Machine-learning estimates, not calculations

crystal, theory, remark, ideal work of separation [J/m²]
Im-3m Mo(110) on Pm-3m CoGa(110), estimated r²SCAN+rVV10, -, 4.47
Fm-3m CaSe(100) on Pnma MoO3(100), estimated r²SCAN+rVV10, -, 0.4
TiAl(110)/tetragonal YSi2(001), estimated r²SCAN+rVV10, -, 3.65
F-43m InAs(110) on I-42d AgAlTe2(110), estimated r²SCAN+rVV10, -, 1.08
AcH2(110)/Au(110), estimated r²SCAN+rVV10, -, 2.24
ScPt(110)/CsICl2(10-11), estimated r²SCAN+rVV10, this method failed a lab check: work of separation, 2.13
ThO2(111)/rhombohedral Al2O3(0001), estimated r²SCAN+rVV10, -, 1.56
Pd(111)/ScF3(110), estimated r²SCAN+rVV10, this method failed a lab check: work of separation, 0.45
CuZn(110)–IrO2(101) interface, estimated r²SCAN+rVV10, "this method has passed no lab check, and failed one on pairs that react", 2.54
Ni(110)/orthorhombic SrZrO3(001), estimated r²SCAN+rVV10, this method failed a lab check: work of separation, 2
TaN(11-20) (P-6m2)/CdCl2(0001), estimated r²SCAN+rVV10, this method failed a lab check: work of separation, 0.85
Th(111)/Ag3Sn(001), estimated r²SCAN+rVV10, -, 2.37
SrHg(100)/Na3OCl(100), estimated r²SCAN+rVV10, this method failed a lab check: work of separation, 0.9
HfB2(10-11)/monoclinic Ga2O3(100), estimated r²SCAN+rVV10, this method failed a lab check: work of separation, 1.18
LiTl(110)/TiAlN2(001) [rock salt (100)], estimated r²SCAN+rVV10, -, 1.33
Pm-3m BaNbO3(100) on C2/m AlNbO4(20-1), estimated r²SCAN+rVV10, this method failed a lab check: work of separation, 0.84
WC(10-10)/Co2FeSi(111), estimated r²SCAN+rVV10, -, 5
K3AuO(110)/InGaSb2(112) [zincblende (110)], estimated r²SCAN+rVV10, -, 0.31
PtSb(10-10)/CoGe2(110), estimated r²SCAN+rVV10, -, 1.64
WSi2(110)/CdTe(111)B, estimated r²SCAN+rVV10, this method failed a lab check: work of separation, 1.46
Ta3N5(110)/LaNbO4(010), estimated r²SCAN+rVV10, -, 1.26
FeP2(010)/Cu3TaS4(110), estimated r²SCAN+rVV10, -, 0.86
P-3m1 MgI2(0001) on Pca21 HfO2(100), estimated r²SCAN+rVV10, -, 0.3
P63/mmc Ta2GaC(0001) on Fm-3m ScS(100), estimated r²SCAN+rVV10, -, 2.37